Approximate values: calculated results with some random noise added.

For V(Au)-mediated Sn(Au) diffusion in fcc Au, we find the approximate r2SCAN meta-GGA Q (diffusion) to be 0.57 eV.
For a system consisting of S migration by the interstitial mechanism in YF3 (Pnma, orthorhombic, charge -2), the approximate r2SCAN meta-GGA Em in the (1 0 0) plane is 1.38 eV.
At the approximate r2SCAN meta-GGA level, the energy on the N site in the fourth atomic layer of GaN relative to the main interface site for interfacial N-site O in the AlN/GaN(0001) heterostructure (impurity sheet density 2.85×10¹⁴ cm⁻²) is 0.02 eV.
This section concerns Na as an interstitial at the interface of Si on Si0.75Ge0.25(001) (1.66×10¹⁴ per cm²) (remark: the alloy is an ordered stand-in), whose E(solute at interface) − E(solute in bulk Si0.75Ge0.25) in approximate HSE06 hybrid DFT is about 0.0 eV.
System: Si0.5625Ge0.4375/Si0.15625Ge0.84375 on a (001) Ge substrate; functional: approximate HSE06 with spin–orbit coupling; valence-band offset (Si0.5625Ge0.4375 minus Si0.15625Ge0.84375): about -0.1 eV.
